Rough figures, taken from calculations and perturbed at random.

The entry for interstitial hydrogen paired with a nitrogen monovacancy in c-boron nitride (remark: v_N–H_i(-1) can rearrange into a lower defect; v_N–H_i can rearrange into a lower defect) records the approximate PBE0 charge-state transition level (0/-1) referenced to the VBM as about 5.3 eV.
For the upper-bound migration barrier for 2D percolation within the (0 1 0) plane of In_{i} diffusion in ordered ferroelectric hafnium zirconate (Pc, +3 charge state) (remark: r2SCAN's barrier changed by +0.40 eV from the smaller supercell to the larger, so it may not be converged in the cell's size), approximate r2SCAN yields 2.74 eV.
This section concerns diffusion of hafnium-site tin via hafnium vacancies in monoclinic hafnium(IV) oxide (P2_1/c, -4 charge state), whose 3D migration energy Em (upper bound) in approximate r2SCAN is about 3.65 eV.
The value we adopt for the approximate r2SCAN E(solute at interface) − E(solute in bulk In0.5Al0.5P) of Sb in place of P at the interface of In0.5Al0.5P on In0.5Ga0.5P(001) (1.55×10¹⁴ per cm²) is -0.19 eV.
For Ge on Si's site next to Sn on Si's site in diamond cubic Si (Fd-3m), the E_bind (neutral defects, positive = bound) expected from approximate HSE06 is about 0.11 eV.
The approximate HSE06 partition energy in Si0.5Ge0.5 relative to Ge for Si0.5Ge0.5 on Ge(001) with a substitutional Be impurity (Ge or Si site) at the interface (at a coverage of 1.55 × 10¹⁴ atoms cm⁻²) (remark: the alloy is an ordered stand-in) is about 0.46 eV.
Applied to P-6m2 MoP(10-10) on P63mc GaN(10-10) (remark: this method failed a lab check: a barrier's change between two metals on one substrate), approximate r2SCAN+rVV10 with HSE06 band edges gives the p-type barrier height as 2.96 eV.
The approximate HSE06 result for the E_bind (neutral defects, positive = bound) of silicon substituting for zinc paired with magnesium substituting for zinc in zinc monoxide is 0.1 eV.
At the approximate r2SCAN (VASP, relaxed) level, the change in electron barrier height (ΔΦB,n) for As substituting for Si in plane 2 (site 4, 4 Si neighbors) at the a-Mo0.33Si0.67/Si interface, sample 2 is about -0.02 eV.
If approximate HSE06 is used for silicon substituting for gallium paired with iron substituting for gallium in gallium mononitride, the resulting E_bind (neutral defects, positive = bound) is about 1.11 eV.
We report the approximate HSE06 metastable charge-state transition level (+1/0) under the CBM for F on O's site next to F on O's site in alpha-quartz SiO2 (P3221) as about 6.0 eV.
In the case of As substituting for Si in plane 2 (site 3, 4 Si neighbors) at the a-Ti0.33Si0.67/Si interface, sample 4, the change in electron barrier height (ΔΦB,n) from approximate r2SCAN (VASP, relaxed) is -0.44 eV.
If you need the work per unit area to rigidly separate the interface for Ir (111)/α-In2Se3 monolayer (tetrahedral In down), approximate r2SCAN+rVV10 gives about 1.13 J m⁻².
